Learned estimates of DFT results for materials that may not exist.

crystal  method  mass density [g/cm³]
amorphous Se65Mg35 oxynitride with 7% N  an ML model of a learned potential  3.56
non-crystalline Se-Ge-As-Te (23 at.% Ge, 18 at.% As and 5 at.% Te, balance Se)  an ML model of a learned potential  4.26
amorphous Y58As34Mg8 oxynitride with 37% N  an ML model of a learned potential  4.81
non-crystalline Te-Sb-Ge-Si (27 at.% Sb, 19 at.% Ge and 14 at.% Si, balance Te)  an ML model of a learned potential  5.23
non-crystalline Se-Ge-Sb (28 at.% Ge and 21 at.% Sb, balance Se)  an ML model of a learned potential  4.90
non-crystalline Te-Ga-Ge-Se-As (25 at.% Ga, 17 at.% Ge, 9 at.% Se and 7 at.% As, balance Te)  an ML model of a learned potential  5.06
non-crystalline aluminum tantalum yttrium silicon oxide (Ta/(Al+Ta+Y+Si) = 0.27, Y/(Al+Ta+Y+Si) = 0.26, Si/(Al+Ta+Y+Si) = 0.13)  an ML model of a learned potential  5.07
non-crystalline tantalum aluminum silicon oxide (Ta/(Ta+Al+Si) = 0.43, Si/(Ta+Al+Si) = 0.13)  an ML model of a learned potential  4.92
non-crystalline SiSrMgON (31.9 at.% Si, 2.2 at.% Sr, 2.2 at.% Mg, 54.8 at.% O and 8.9 at.% N)  an ML model of a learned potential  2.54
non-crystalline TaSiON (20.2 at.% Ta, 13.4 at.% Si, 44.5 at.% O and 21.9 at.% N)  an ML model of a learned potential  5.71
non-crystalline silicon yttrium lanthanum aluminum oxide (Y/(Si+Y+La+Al) = 0.21, La/(Si+Y+La+Al) = 0.16, Al/(Si+Y+La+Al) = 0.07)  an ML model of a learned potential  3.66
non-crystalline S-Se-Ga (35 at.% Se and 22 at.% Ga, balance S)  an ML model of a learned potential  3.49
non-crystalline SiSrMgON (24.6 at.% Si, 11.3 at.% Sr, 4.4 at.% Mg, 49.6 at.% O and 10.2 at.% N)  an ML model of a learned potential  3.20
non-crystalline yttrium aluminum lanthanum silicon oxide (Al/(Y+Al+La+Si) = 0.27, La/(Y+Al+La+Si) = 0.16, Si/(Y+Al+La+Si) = 0.07)  an ML model of a learned potential  4.67
non-crystalline Se-Ge-Si (18 at.% Ge and 14 at.% Si, balance Se)  an ML model of a learned potential  3.50
amorphous Sc43Si40Sr10Ti7 oxide  an ML model of a learned potential  3.23
amorphous Si63Al37 oxide  an ML model of a learned potential  2.36
non-crystalline silicon aluminum calcium oxide (Al/(Si+Al+Ca) = 0.21, Ca/(Si+Al+Ca) = 0.05)  an ML model of a learned potential  2.32
amorphous Ta58Ge42 oxide  an ML model of a learned potential  5.25
non-crystalline Se-Sb-Si (12 at.% Sb and 8 at.% Si, balance Se)  an ML model of a learned potential  4.25
non-crystalline Te-Si (19 at.% Si, balance Te)  an ML model of a learned potential  4.91
non-crystalline Ga-Te-Si-S (32 at.% Te, 22 at.% Si and 6 at.% S, balance Ga)  an ML model of a learned potential  4.59
non-crystalline Sb-Ga-S (29 at.% Ga and 16 at.% S, balance Sb)  an ML model of a learned potential  5.28
non-crystalline SiTaLaON (23.3 at.% Si, 10 at.% Ta, 2.5 at.% La, 41.7 at.% O and 22.5 at.% N)  an ML model of a learned potential  4.54